Q: What does ML-r2SCAN+rVV10 with HSE06 band edges give for I-4 Cu2ZnSnSe4(100) on F-43m ZnS(110)?
A: The conduction-band edge of Cu₂ZnSnSe₄ above that of ZnS is -1.40 eV.

Q: What does ML-r2SCAN give for CaB₂S₄(0001) surface [R-3, rhombohedral]?
A: The filled surface-state position with respect to the VB maximum is 0.63 eV.

Task: estimate the ML-r2SCAN result for Th3Pd4In7 [C2/m].
Answer: abs. cross section per particle volume (small sphere in water, 700–1350 nm) 4.14 μm²/μm³

Q: What does ML-r2SCAN+rVV10 give for Li₃InTe₃ [Cmce, orthorhombic]?
A: The energy offset between the first and second valence bands is 0.007 eV.

Task: estimate the ML-r2SCAN result for BaLa₄Cd₃GaRh₃ [P1, triclinic].
Answer: absorptance averaged over the solar spectrum in the opaque limit 43.5 %

Task: estimate the ML-r2SCAN result for Zn4Zr2SnTeSe12 [R3].
Answer: cohesive energy per atom 3.47 eV/atom

Q: What does ML-r2SCAN+rVV10 give for cobalt(0001) bonded to yttrium disilicate (110) (thortveitite structure)?
A: The interfacial separation is 2.08 Å.

Task: estimate the ML-r2SCAN result for LaCu5Au7 [Imm2].
Answer: abs. cross section per particle volume (small sphere in water, 400–700 nm) 21.9 μm²/μm³

Q: What does ML-r2SCAN give for CaIrZnAl [C2/m, monoclinic]?
A: The bulk resistivity × electron mean free path is 17.0 ×10⁻¹⁶ Ω m².

Task: estimate the ML-r2SCAN+rVV10 result for Mn5O4(OH)2 [P-3m1].
Answer: electron effective mass along c 1.66 m0

Task: estimate the ML-r2SCAN result for BeTcS₄Cl [C2/m, monoclinic].
Answer: energy distance from the lowest conduction band to the next 0.18 eV

Task: estimate the ML-r2SCAN+rVV10 result for K3Na6Y2I14Br [R-3c].
Answer: cohesive energy per atom 3.09 eV/atom

Task: estimate the ML-r2SCAN result for Zr2Ir3AgAs4 [P-4m2].
Answer: Pugh's ratio B/G 4.53

Q: What does ML-r2SCAN give for NbCuAl [Imma, orthorhombic]?
A: The logarithmic volume derivative of the magnetic moment is 2.72.

Task: estimate the ML-r2SCAN+rVV10 result for non-crystalline Ga₆₃Y₃₇ (remark: a learned potential made the glass).
Answer: mean coordination number 9.6

Q: What does ML-r2SCAN+U+rVV10 give for HgMnF₆(0001) surface [R-3, rhombohedral] (from the bulk band edges)?
A: The electron affinity χ is 7.09 eV.